Task: estimate the ML-hybrid DFT (HSE06) result for amorphous Ge31Sb19Se50 (remark: a learned potential made the glass).
Answer: predicted energy gap excluding band tails 1.7 eV

Q: What does ML-r2SCAN+D3 give for Se0.48Sb0.24S0.17Ge0.11 glass (remark: a learned potential made the glass)?
A: The predicted energy gap excluding band tails is 1.7 eV.

Task: estimate the ML-hybrid DFT (HSE06) result for Te0.69As0.31 glass (remark: a learned potential made the glass).
Answer: predicted energy gap excluding band tails 1.2 eV

Task: estimate the ML-r2SCAN+D3 result for Si0.37S0.37As0.13Ge0.13 glass (remark: a learned potential made the glass).
Answer: predicted energy gap excluding band tails 1.8 eV